Approximate values: calculated results with some random noise added.

Our approximate r2SCAN meta-GGA estimate of the binding energy E<sub>b</sub> (isolated defects minus complex) for (F<sub>O</sub>–Sb<sub>Ge</sub>)<sup>••</sup> from F<sub>O</sub><sup>•</sup> + Sb<sub>Ge</sub><sup>•</sup> for the Sb–F complex (Sb<sub>Ge</sub>–F<sub>O</sub>) in rutile GeO<sub>2</sub> is -1.14 eV.
The approximate r2SCAN meta-GGA value of the relative energy of the most stable configuration found at 3.81 Å separation (q = 0, closest pair set to zero) for the Nb–N complex (Nb<sub>Sn</sub>–N<sub>O</sub>) in tetragonal rutile SnO<sub>2</sub> is 0.48 eV.
For a vertical gallium selenide/MgPSe<sub>3</sub> heterostructure of monolayers, the conduction band offset of GaSe with respect to MgPSe<sub>3</sub> expected from approximate r2SCAN+rVV10 with HSE06 band edges is 0.07 eV.
Applied to cubic titanium carbide (100) grown on cubic argon(111) (remark: this method failed a lab check: work of separation), approximate r2SCAN+rVV10 gives the work of interfacial separation as about 0.76 J m⁻².
The approximate dielectric-dependent hybrid with spin–orbit coupling data give the conduction band offset of β-Ga<sub>2</sub>O<sub>3</sub> with respect to β-In<sub>0.25</sub>Ga<sub>1.75</sub>O<sub>3</sub> for β-In0.25Ga1.75O3/β-Ga2O3 on β-In0.25Ga1.75O3(−201) as about 0.03 eV.
For the upper bound on the 3D migration barrier for migration of the B interstitial in GaN (1+ charge state), the approximate r2SCAN meta-GGA value is 1.43 eV.
Property: binding energy E<sub>b</sub> (isolated defects minus complex) for neutral defects; system: N on Si's site next to interstitial F in diamond cubic Si (Fd-3m); approximate HSE06 hybrid DFT value: about 1.94 eV.
What does approximate r2SCAN meta-GGA give for the highest TS energy among impurity hops of vacancy-mediated Re diffusion on the Co sublattice in fluorite-type CoSi<sub>2</sub> (Fm-3m)? about 2.0 eV.
The value we adopt for the approximate r2SCAN meta-GGA upper bound on the 3D migration barrier of migration of the Mn interstitial in rhombohedral LaAlO<sub>3</sub> (R-3c, neutral charge state, unpaired electrons: 1) is 1.6 eV.
Using approximate r2SCAN meta-GGA, we find that the unrelaxed W<sub>ad</sub> for an aluminum gate electrode on amorphous zirconia (remark: a learned potential made the glass) is 1.7 J m⁻².
Next is a Σ27(115) grain boundary in Rh with P in hole 1, where approximate r2SCAN meta-GGA puts the mean segregation energy ΔE<sub>seg</sub> per point defect at -1.9 eV.
If you need the ΔE<sub>seg</sub> (Al<sub>0.25</sub>Ga<sub>0.75</sub>As bulk → interface) for Se replacing As at the interface between Al<sub>0.25</sub>Ga<sub>0.75</sub>As and the GaAs(001) substrate (1.56×10¹⁴/cm²), approximate HSE06 hybrid DFT gives 0.0 eV.
The approximate r2SCAN with HSE06 band edges result for the electron injection barrier of a film of magnesium on aluminum phosphide (001) (remark: this method failed a lab check: a barrier's change between two contacts on one III–V crystal; this method failed a lab check: a barrier's change between two nitrides or other such compounds on Si or Ge) is about 0.42 eV.
With approximate HSE06 hybrid DFT, the E<sub>c</sub> − ε(5+/3+) for the N–Mg complex (N<sub>O</sub>–Mg<sub>Hf</sub>) in monoclinic HfO<sub>2</sub> (P2<sub>1</sub>/c) (remark: the host may rearrange around Mg_Hf–N_O(+5); Mg_Hf–N_O(+5) may not be converged; Mg_Hf–N_O(+3) has rearranged away from the named sites) is about 5.56 eV.
Approximate r2SCAN+rVV10 with HSE06 band edges predicts the valence band offset of phosphorene with respect to Bi<sub>2</sub>Se<sub>3</sub> for a vertical bismuth selenide/phosphorene heterostructure of monolayers (remark: unreliable, as it has next to no gap; this method failed a lab check: barrier for holes) to be 0.9 eV.
Within the approximate HSE06 hybrid DFT approximation, the ΔE<sub>seg</sub> (Si<sub>0.5</sub>Ge<sub>0.5</sub> bulk → interface) for a substitutional C impurity (Ge or Si site) at the Si<sub>0.5</sub>Ge<sub>0.5</sub>-on-Si(001) interface (1.69×10¹⁴/cm²) (remark: the alloy is an ordered stand-in) takes the value about -0.19 eV.
Approximate r2SCAN with HSE06 band edges electron injection barrier for a film of BaSi<sub>6</sub> on gallium nitride (0001) (remark: this method failed its lab check): -0.42 eV.
We consider the Mg–B complex (Mg<sub>C</sub>–B<sub>C</sub>) in diamond (C), for which the approximate HSE06 hybrid DFT binding energy E<sub>b</sub> (isolated defects minus complex) for neutral defects is 2.85 eV.
